To the reader: each result here is what a machine-learned model estimates the named functional would give, not a calculation or measurement. Some random noise has been added.

If you need the binding energy (positive if they attract) (between neutral defects) for a vacancy of N next to interstitial Fe in beta-Si3N4 (P63/m), estimated HSE06 gives 4.37 eV.
The value we adopt for the estimated HSE06 pair binding energy (energy released on pairing) for neutral pair from neutral constituents of an interstitial tantalum atom adjacent to an interstitial chromium atom (Ta_i–Cr_i) in diamond-cubic Ge (Fd-3m) is 2.1 eV.
With the estimated HSE06 functional, the binding energy for neutral pair from neutral constituents (> 0 is attractive) for a pair made of a calcium atom occupying a silicon lattice site and a ruthenium atom occupying a silicon lattice site (Ca(Si)–Ru(Si)) in zincblende SiGe (an ordered alloy) works out to 0.70 eV.
When substitutional N at the buried interface of Nb-covered Si(001) (remark: an idealized interface) is treated with estimated r²SCAN, the segregation energy (energy change on moving the dopant from inside the semiconductor to its most stable interface site) is about -2.47 eV.
The predicted best-site segregation energy (interface minus semiconductor interior) for Co on Si(001) with N occupying one Si site at the interface (remark: an idealized interface), using estimated r²SCAN, is -2.20 eV.
Method: estimated r²SCAN; property: interfacial work of separation; structure: W(110) bonded to CaO(110) with a sheet density of 1.2e15 S atoms per cm² in between (remark: not checked against measurements); value: 0.4 J/m².
Note on O at an interstitial site located at the Si(001)/BaSi boundary (remark: an idealized interface): dopant segregation energy with estimated r²SCAN is -1.8 eV.
In this work, the interfacial segregation energy (energy at the preferred interface site, taking the semiconductor interior as zero) for an extra S atom between lattice sites at the interface between Rh and Ge(110) (remark: an idealized interface) at the estimated r²SCAN level is -1.4 eV.
Evaluating the pairing energy for neutral defects (positive if bound) for S on O's site next to Sr on La's site in hexagonal La2O3 (P-3m1) with estimated HSE06 gives -0.3 eV.
If estimated HSE06 is used for Sc at the Si position paired with an O interstitial (Sc_Si–O_i) in zinc-blende SiGe (compositionally ordered alloy), the resulting binding energy (positive if they attract) (between neutral defects) is 0.94 eV.
Result for Al at an interstitial site at the buried interface of V-covered SiGe(110) (remark: an idealized interface), estimated r²SCAN level, best-site segregation energy (interface minus semiconductor interior): about -3.09 eV.
The entry for the Ni3Ge (Cu3Au type)/Ge(001) interface with substitutional Si on the Ge site (remark: an idealized interface) records the estimated r²SCAN segregation energy (minimum dopant energy over interface sites minus its energy within the semiconductor) as -0.7 eV.
The estimated r²SCAN number for the bulk-to-interface transfer energy (dopant energy at the best interface site minus that in the semiconductor) of Mo3Ge on Si(111) with the H_i defect at the interface (remark: an idealized interface) is -1.3 eV.
The interface segregation energy obtained with estimated r²SCAN for the In_Si substitutional defect at the interface of LaSn3 on Si(001) (remark: an idealized interface) is -1.88 eV.
